ML-DFT (r2SCAN) predicts that the (110) surface of Y5Al3Cr12Co3B13 (C2/m) has a work function of 3.76 eV. ML-DFT (r2SCAN) gives the (010) facet of SrCuSi (C222) a work function of 2.47 eV. ML-DFT (r2SCAN) gives the (100) facet of Ti2GeZn3 (C2) a work function of 4.21 eV. ML-DFT (r2SCAN) gives the (001) surface of Al4ThN5 (I4/m) a work function of 2.37 eV. ML-DFT (r2SCAN) predicts that the (110) facet of Au8In2Al (C2/m) has a work function of 4.60 eV. ML-DFT (r2SCAN) predicts that the (11-1) facet of Zr5Ag5Cu2Ni8 (P2/c) has a work function of 4.15 eV. ML-DFT (r2SCAN) predicts that the (0001) facet of Pd2CuAg (R-3) has a work function of 4.82 eV. ML-r²SCAN+rVV10 predicts that the (110) facet of Co4Cu (Immm) has a work function of 4.80 eV.